Estimates, from a fitted model

# ML-estimated thermal conductivity [W m⁻¹ K⁻¹]; ML-estimated bulk modulus [GPa]; ML-estimated volume per atom [Å³ per atom]
BaAg2F4 is 0.78 52 16.75
Pb1.01Sm0.99CoO4 is 2.09 118 13.34
CuBiOCl2 is 0.79 51 18.91
scandium digermanate (Sc2Ge2O7) is 7.2 159 12.13
CsLuZr3W2O14 is 1.99 129 13.29
Al1.5Fe0.5O3 is 9.5 217 9.31
SrCdSb4O12 is 4.08 145 12.79
ScInS3 is 2.64 46.4 22.6
Cl7K3Te is 0.56 14.8 29.3
CsB3S2 is 3.81 31.7 20.7
Rb0.79Ag0.21AlSe2 is 0.69 19.6 29.2
NaTlS is 0.89 19.9 25.7
Rb2AgS is 1.04 18.4 34.1
palladium(IV) chloride (PdCl4) is 3.26 15.7 24.2
cubic ScCoW (F-43m, cubic) is 13.4 172 15.90
tetragonal Tl0.45Ag0.48Cu0.02InTe2 (I-42d, tetragonal) is 0.55 30.0 33.2
Pr2K5Ca3F17 is 1.43 48.1 16.75
HfCoBi is 8.8 134 19.34
Ga2AsP3 is 4.38 68 19.60
BaGa2SnS6 (R3) is 0.90 38.0 24.4
Cs2Al2C5 is 4.15 29.1 22.2
K0.04Li0.96B3O5 is 4.01 58 9.21
K0.9Tl0.1Ag3Se2 is 0.308 36.4 24.1
NaTi2BO6 is 3.01 134 11.06
Fe0.7Mg0.2Mn0.096Ba0.004O2H2 is 2.89 60 8.29
Cd0.8Sr0.2F2 is 1.54 90 13.51
SbH3SF6 is 0.78 12.5 13.38
Sc2NiO4 is 6.5 179 11.28
Sr3SiBr2O4 is 1.61 59 19.30
Cs3Co2As3Rh4S14 is 1.38 34.8 23.0
cadmium monochloride (CdCl) is 1.27 23.1 25.8
Ba6Zn2Ge3O6 is 1.14 56 22.5